Learned estimates of DFT results for known or invented materials (not calculations):

ML-DFT-r2SCAN run on Y2HfTa2GeO12 [Cc], (010) surface finished: ionization potential (IP) = 7.12 eV
ML-DFT-r2SCAN run on RaGaH5 [Pmn21], (001) surface finished: ionization potential (IP) = 5.54 eV
ML-DFT-r2SCAN run on Ba₃LaIrO₆ [R-3c], (10-11) facet finished: ionization potential (IP) = 2.32 eV
ML-r²SCAN+U+rVV10 run on KAgAs3P3H4O18 [C2/c], (110) surface finished: ionization potential (IP) = 6.42 eV
ML-r²SCAN+rVV10 run on Ca₂ZrSe₄ [Cmmm], (201) facet finished: ionization potential (IP) = 5.36 eV
ML-r²SCAN+rVV10 run on NaCa₂I₅ [I4/mcm], (001) facet finished: ionization potential (IP) = 6.33 eV
ML-r²SCAN+U+rVV10 run on Na₃Dy₄AgCu₂₄O₃₂ [Im-3], (201) facet (remark: 4f levels left out) finished: ionization potential (IP) = 5.05 eV
ML-DFT-r2SCAN run on BeMg2S3 [Immm], (010) surface finished: ionization potential (IP) = 5.66 eV
ML-DFT-r2SCAN run on Cs2AgBiCl6 [Fm-3m], (111) surface finished: ionization potential (IP) = 5.58 eV
ML-DFT-r2SCAN run on burnt lime (CaO) [Fm-3m], (211) facet finished: ionization potential (IP) = 4.02 eV
ML-r²SCAN+rVV10 run on Sr₂SI₂ [P-3m1], (0001) facet finished: ionization potential (IP) = 6.87 eV
ML-DFT-r2SCAN run on Ba₂WMoO₈ [I-4], (100) facet finished: ionization potential (IP) = 7.00 eV
ML-r²SCAN+rVV10 run on Rb₂ZnSn₂Ge₅Se₁₂ [P-1], (1-12) facet finished: ionization potential (IP) = 4.99 eV
ML-r²SCAN+rVV10 run on AgAlS2 [Pna21], (010) surface finished: ionization potential (IP) = 6.33 eV
ML-r²SCAN+rVV10 run on CaBi2Se4 [Imma], (121) surface finished: ionization potential (IP) = 5.16 eV
ML-r²SCAN+rVV10 run on KCeTe2 [R-3m], (01-12) surface finished: ionization potential (IP) = 3.90 eV